Estimated by a model fitted to DFT

Crystal	Case	Method	Migration barrier [eV]
β-Si3N4	interstitial Ti diffusion, singly positive	ML-r2SCAN	0.85
rutile GeO2	interstitial vanadium diffusion, net charge +4	ML-estimated HSE06	0.97
garnet Y3Al5O12	interstitial N diffusion, singly positive	ML-estimated r2SCAN	1.25
Ge	diffusion of the Pd_Ge-V_Ge complex, doubly positive	ML-predicted HSE06	1.14